Formula; Symmetry; Theory; Maximum IR mode intensity [km/mol]
F₈Ga₃; #139; ML-r2SCAN and HSE06; 713
CuHO₅ScSe; #198; ML-r2SCAN and HSE06; 1489
Mg3BN3; P63/mmc; ML-r²SCAN; 1751
Ba2SrO3; P-3m1; ML-r2SCAN and HSE06; 2328
Ag₂As₂Mo₃O₁₃; #119; ML-r2SCAN+rVV10 and r2SCAN; 5151
SrGe2O5; Cmce; ML-r²SCAN; 810
AgGaMg₂S₄; #121; ML-r²SCAN; 871
C₄CsLaN₈Si; #82; ML-r²SCAN; 10900
K3CoCl5; I4/mcm; ML-r2SCAN+U+rVV10 and HSE06; 250
Ba₇BiCoO₁₈Pu₂; #9; ML-r2SCAN+U and HSE06; 2415
Ba(H2PO2)2; C2/c; ML-r2SCAN+rVV10 and r2SCAN; 947
Hf₂O₃Te; #14; ML-r²SCAN; 1464
Ca₇N₉NbTh₂; #11; ML-r²SCAN; 4631
Ba₃In₂Li₁₄Rb₇Sb₁₁; #157; ML-r2SCAN+rVV10 and r2SCAN; 1548
BaMnO₈Se₂; #148; ML-r2SCAN+U and HSE06; 2056
CaSr₃Te₄; #221; ML-r2SCAN+rVV10 and r2SCAN; 756